Estimates, from a fitted model

Table. ML-estimated heat of formation [eV/atom].
Ce₂HfN₃ = -1.89
S₃Si = -0.63
Ca₂ZrO₄ = -3.58
Fe4Co2P4Ir2O21 = -1.88
MgIn₄NiO₈ = -1.97
Sb₂TlS₄Cl = -0.41
Sr₉La₂P₃N₁₃ = -1.20
Ni₂SnGe = -0.29
YCu₆S₅ = -0.69
AlGaF₆ = -3.46
CaYb₂AgAs₃ = -1.11
Ba₂PtHfO₆ = -2.77
BaMnF₆ = -3.25
Rb2Cd5Cl12 = -1.55
BeWO₄ (beryllium tungstate) = -2.51
DyTaZn₃In₃ = -0.28
H₉IrN₃Cl₃ (P2₁/m, #11) = -0.50
Zr2N = -1.41
LaF₁₃ = -1.25
Na₂N₂H₂O₅ = -0.86
SiCd = 0.09
TbBiO₃ = -2.53
Br₂O₅ (bromine(V) oxide) (P6₃/mmc, #194) = 0.06
BaZrSe₃ (barium zirconium selenide) = -1.89